Rough figures, taken from calculations and perturbed at random.

Within approximate HSE06 hybrid DFT, the segregation energy from bulk Si for Cu as an interstitial at the interface of GaP on Si(001) (1.69×10¹⁴ per cm²) comes to about -0.02 eV.
The approximate r²SCAN+rVV10 with HSE06 band edges data give the conduction band step from WSi2N4 to WTe2 for the WTe2/WSi2N4 vdW heterojunction as about -0.95 eV.
We report the approximate r2SCAN meta-GGA mean segregation energy ΔE_seg per point defect for the Cu Σ5(100) twist GB with interstitial C (site 1) and substitutional S (compressed site) as -0.8 eV.
With exchange and correlation described by approximate r2SCAN meta-GGA, the highest solute-jump saddle-point energy Esp for vacancy-mediated sulfur diffusion on the selenium sublattice in zinc(II) selenide (F-43m, zinc-blende, 2+ charge state) is 1.8 eV.
For the association energy (energy cost of separating the pair) for Cl_C¹⁺ + O_i²⁻ ⇌ (Cl_C–O_i)¹⁻ of Cl on C's site next to interstitial O in 4H-SiC (P63mc), approximate HSE06 hybrid DFT yields 2.13 eV.
In this work, the metastable (1-/2-) level's depth below the conduction band minimum for the complex formed by hafnium-site silicon and hafnium-site yttrium in ferroelectric orthorhombic hafnium dioxide at the approximate HSE06 hybrid DFT level is about 0.7 eV.
With exchange and correlation described by approximate HSE06 hybrid DFT, the energy barrier for migration within the (0 0 1) plane for vacancy-mediated nitrogen diffusion on the oxygen sublattice in zinc(II) oxide (P63mc, wurtzite, 1+ charge state) is 1.3 eV.
Within approximate r²SCAN (Ansatz, on VASP's structure), the segregation energy with respect to a bulk site for P for Si in plane 4 (site 1, with 2 Ge and 2 Si as neighbours) at a contact of amorphous Ti0.50(Si,Ge)0.50 on Si0.5Ge0.5, wide sample 4 comes to about -0.4 eV.
The approximate r2SCAN meta-GGA result for the (3+/2+) level relative to the valence band maximum of the complex formed by lanthanum-site hafnium and an oxygen monovacancy in hexagonal lanthanum(III) oxide (P-3m1) is about 3.35 eV.
This section concerns the complex formed by zinc-site lithium and oxygen-site nitrogen in indium gallium zinc oxide (P2/m, an ordered alloy), whose metastable (0/1-) level's depth below the conduction band minimum in approximate HSE06 hybrid DFT is 1.9 eV.
Evaluating the E_rel (lowest found at r = 5.67 Å, q = 0, zero at the nearest pair) for the complex formed by antisite arsenic on the gallium sublattice and gallium-site copper in zinc blende gallium(III) arsenide with approximate r2SCAN meta-GGA gives 0.43 eV.
According to approximate HSE06 hybrid DFT, the association energy (energy cost of separating the pair) for neutral pair from neutral constituents for the complex formed by scandium-site silicon and a scandium monovacancy in bixbyite scandium(III) oxide equals about 4.53 eV.
Within approximate HSE06 hybrid DFT, the association energy (energy cost of separating the pair) for neutral pair from neutral constituents for the complex formed by a fluorine interstitial defect and a hydrogen interstitial defect in baddeleyite (zirconium oxide) (remark: F_i–H_i can rearrange into a lower defect; the host may rearrange around F_i(0); F_i can rearrange into a lower defect) comes to 4.6 eV.
Within approximate HSE06 hybrid DFT, the 3D migration barrier for Fe migration by the interstitial mechanism in Sc2O3 (Ia-3, bixbyite, charge +3, unpaired electrons: 5) comes to about 1.6 eV.
Turning to P-421c Pd4S(001) on P63/mcm Ti5Si3(10-10), the approximate r²SCAN+rVV10 ideal work of separation amounts to 4.83 J/m².
The approximate r2SCAN meta-GGA data give the (1-/2-) level relative to the valence band maximum for a vacancy of O next to interstitial H in cubic Y2O3 (Ia-3) as about 4.69 eV.
For reference, the approximate PBE0 association energy (energy cost of separating the pair) for C_O¹⁺ + F_O¹⁺ ⇌ (C_O–F_O)²⁺ for C on O's site next to F on O's site in monoclinic HfO2 (P21/c) is 0.01 eV.
The approximate r2SCAN meta-GGA number for the energy barrier for migration within the (0 0 1) plane of In_i migration in carborundum (P63mc, 4H, 1+ charge state) is about 2.64 eV.
